Task: estimate the ML-r²SCAN result for Be4Ga2As3I5 (space group Pmm2).
Answer: shear modulus of elasticity 21.9 GPa

Task: estimate the ML-r²SCAN result for La2NP (space group I41/amd).
Answer: shear modulus of elasticity 44.5 GPa

Q: What does ML-r²SCAN give for Pa3Al2C2 (space group I4/mmm)?
A: The shear modulus of elasticity is 74 GPa.

Task: estimate the ML-r²SCAN result for Y6Mg2V5Ni3Pd8 (space group P4/mmm).
Answer: shear modulus of elasticity 40.7 GPa

Task: estimate the ML-r²SCAN result for BaMgMnP2 (space group P4/nmm).
Answer: shear modulus of elasticity 36.3 GPa

Task: estimate the ML-r²SCAN result for MgIrSn (space group F-43m).
Answer: shear modulus of elasticity 35.2 GPa

Q: What does ML-r2SCAN+rVV10 give for ScEu2Al (space group P4/mmm)?
A: The shear modulus of elasticity is 24.5 GPa.

Task: estimate the ML-r²SCAN result for Be15Al4O21 (space group Cm).
Answer: shear modulus of elasticity 154 GPa

Task: estimate the ML-r²SCAN result for MgNb6Al2Ir10W (space group I-4m2).
Answer: shear modulus of elasticity 114 GPa

Q: What does ML-r²SCAN give for Sr6In2Ga (space group Fmmm)?
A: The shear modulus of elasticity is 14.4 GPa.

Task: estimate the ML-r²SCAN result for TiSe (titanium monoselenide) (space group Fm-3m).
Answer: shear modulus of elasticity 47.6 GPa

Q: What does ML-r²SCAN give for Y6Cu7PdRu3 (space group Cmcm)?
A: The shear modulus of elasticity is 36.7 GPa.

Q: What does ML-r2SCAN+U give for K4(O2)6Br (space group Im-3)?
A: The shear modulus of elasticity is 9.5 GPa.

Task: estimate the ML-r2SCAN+rVV10 result for Ba6PtO8 (space group Fm-3m).
Answer: shear modulus of elasticity 38.2 GPa

Q: What does ML-r²SCAN give for Y2Sc4Sn3O2 (space group I4/mmm)?
A: The shear modulus of elasticity is 52 GPa.

Q: What does ML-r²SCAN give for YZrTaIr2 (space group I-4m2)?
A: The shear modulus of elasticity is 51 GPa.